Q: What does ML-r2SCAN+U+rVV10 give for Cu₂BaO₂ in #141?
A: The predicted band-gap energy is 1.82 eV.

Q: What does ML-r2SCAN meta-GGA give for Zn₄CaS₅ in #82?
A: The predicted band-gap energy is 2.75 eV.

Q: What does ML-r2SCAN meta-GGA give for PdCu₄S₄ in #121?
A: The predicted band-gap energy is 0.00 eV.

Task: estimate the ML-r2SCAN meta-GGA result for Pr₆RuCo in #123 (remark: 4f levels left out).
Answer: predicted band-gap energy 0.00 eV

Q: What does ML-r2SCAN+rVV10 give for AlPtTiLi in #216?
A: The predicted band-gap energy is 1.15 eV.

Q: What does ML-r2SCAN+rVV10 give for Cs3Bi2Br6F3 in P-3m1?
A: The predicted band-gap energy is 3.06 eV.

Task: estimate the ML-r2SCAN meta-GGA result for Bi₁₃Ta₃H₄ in #51.
Answer: predicted band-gap energy 0.00 eV

Q: What does ML-r2SCAN meta-GGA give for Sn₃Au₂Ba in #71?
A: The predicted band-gap energy is 0.00 eV.

Task: estimate the ML-r2SCAN meta-GGA result for Ti₁₂Eu₃K₉O₃₂F₂ in #2.
Answer: predicted band-gap energy 0.49 eV

Q: What does ML-r2SCAN meta-GGA give for Pt₄Ir₁₂Ni₅Zr₂ in #55?
A: The predicted band-gap energy is 0.00 eV.

Q: What does ML-r2SCAN meta-GGA give for Au₂Pd₃Mn₂Ti in #8?
A: The predicted band-gap energy is 0.00 eV.

Task: estimate the ML-r2SCAN meta-GGA result for Ti₄FGa₇Si₄ in #123.
Answer: predicted band-gap energy 0.00 eV

Task: estimate the ML-r2SCAN+rVV10 result for MgSiO₅C in #7.
Answer: predicted band-gap energy 5.49 eV

Q: What does ML-r2SCAN meta-GGA give for Ru₃H in #129?
A: The predicted band-gap energy is 0.00 eV.

Q: What does ML-r2SCAN+rVV10 give for CuScS₂ in #62?
A: The predicted band-gap energy is 1.35 eV.

Task: estimate the ML-r2SCAN meta-GGA result for Al₃Cu₂Ru in #160.
Answer: predicted band-gap energy 0.00 eV